Machine-learning estimates, not calculations

compound & method & remark & work of separation [J/m²] \\
\hline
Fd$\bar{3}$m YRh$_{2}$(100) on Fm$\bar{3}$m Au(100) & estimated r2SCAN+rVV10 & - & 3.59 \\
P42/mnm CrO2(101) on Fm-3m MgO(100) & estimated r2SCAN+rVV10 & this method failed a lab check: work of separation & 1.06 \\
Cmcm ZrGe2(010) on Fddd Ag2SO4(011) & estimated r2SCAN+rVV10 & this method failed a lab check: work of separation & 1.73 \\
Pnma TiB(210) on Fd$\bar{3}$m NdMg$_{2}$(110) & estimated r2SCAN+rVV10 & - & 2.4 \\
Pm$\bar{3}$m YB$_{6}$(111) on P$\bar{3}$m1 ZrTe$_{2}$(0001) & estimated r2SCAN+rVV10 & - & 0.52 \\
Pm-3m SrMg(100) on Fm-3m TbAs(100) & estimated r2SCAN+rVV10 & - & 1.6 \\
I4$_{1}$md NbAs(001) on F$\bar{4}$3m ZnSe(100) & estimated r2SCAN+rVV10 & this method failed a lab check: work of separation & 1.76 \\
Fd$\bar{3}$m LaRu$_{2}$(100) on Pnma Ir$_{3}$Si$_{4}$(100) & estimated r2SCAN+rVV10 & - & 3.99 \\
I4$_{1}$/amd WB(001) on I$\bar{4}$2d CuPN$_{2}$(101) & estimated r2SCAN+rVV10 & this method failed a lab check: work of separation & 2.51 \\
Pm$\bar{3}$m BaMoO$_{3}$(110) on I4/mcm Ta$_{5}$Si$_{3}$(110) & estimated r2SCAN+rVV10 & - & 2.55 \\
Pbcn V2C(111) on F-43m GaSb(110) & estimated r2SCAN+rVV10 & this method failed a lab check: work of separation & 2.42 \\
Fd-3m LaNi2(100) on Fm-3m NaI(100) & estimated r2SCAN+rVV10 & this method failed a lab check: work of separation & 0.49 \\